HfSSe [P2_1/m], neutral Hf vacancy defect (VHf) by ML-r²SCAN+rVV10 => change of the net moment by a vacancy -0.001 μB
CsBiZnTe3 [Cmcm], neutral Te vacancy by ML-r²SCAN+rVV10 => change of the net moment by a vacancy -0.001 μB